Rough figures, taken from calculations and perturbed at random

Formula & Symmetry & System & Method & Remark & Result \\
\hline
hexagonal GaN & - & O occupying one N site paired with one F atom in an interstitial position at nearest-neighbour distance & approximate HSE06 & O_N–F_i(+2) can rearrange into a lower defect; F_i can rearrange into a lower defect & charge-conserving binding energy for O_N(+1) + F_i(+1) → O_N–F_i(+2) 0.36 eV \\
cubic Sc2O3 & Ia-3 & nearest-neighbor pair of Mg at a Sc site and F on the O site & approximate HSE06 & a level of F_O–Mg_Sc(-2) may be missing & binding energy for F_O(-1) + Mg_Sc(-1) → F_O–Mg_Sc(-2) 0.26 eV \\
m-HfO2 & - & Sr_Hf-Ta_Hf pair & approximate HSE06 & the host may rearrange around Sr_Hf(0) & binding energy for all-neutral constituents 3.99 eV \\
Si-I & - & Sb on Si's site next to Te on Si's site & approximate HSE06 & - & binding energy of the pair in charge state +1 0.54 eV \\
bulk 2H-MoS2 & - & one H atom in an interstitial position as a nearest neighbour of the Mo vacancy & approximate HSE06 & v_Mo–H_i(-3) may not be converged & energy lowering upon pairing, v_Mo(-2) + H_i(-1) → v_Mo–H_i(-3) 1.7 eV \\
wurtzite AlN & - & Sc substituting for Al with S at a site normally held by N as its nearest neighbour & approximate HSE06 & - & energy gain upon S_N(+1) + Sc_Al(0) → S_N–Sc_Al(+1) -0.13 eV \\
crystalline InGaZnO4, with Ga and Zn ordered in rows & - & Ga on the Zn sublattice and the Li-on-Zn substitution side by side & approximate HSE06 & - & fixed-charge binding energy (q = 0) 0.82 eV \\
rutile GeO2 & - & Sb_Ge-V_Ge complex & approximate HSE06 & the host may rearrange around Sb_Ge–v_Ge(0); v_Ge(0) can rearrange into a lower defect; the host may rearrange around v_Ge(0); v_Ge can rearrange into a lower defect & binding energy (positive if they attract) (between neutral defects) 3.32 eV \\
bixbyite In2O3 & - & C_O-H_i complex & approximate HSE06 & the host may rearrange around C_O–H_i(+5); C_O–H_i(+5) may not be converged; the host may rearrange around C_O(+4) & binding energy of the pair in charge state +5 -0.72 eV \\